Output of a DFT surrogate for materials that may not exist (not first-principles results):

Calculations on Fddd TiSi2(001) on Pm-3m BaZrO3(100) with ML-r2SCAN+rVV10 with HSE06 band edges (remark: this method failed a lab check) yield a Schottky barrier Φn of 1.1 eV. Calculations on the V_N⁰ defect in antiperovskite Cu₃ZnN (N-rich) with ML-r2SCAN meta-GGA yield an E_f of 0.2 eV.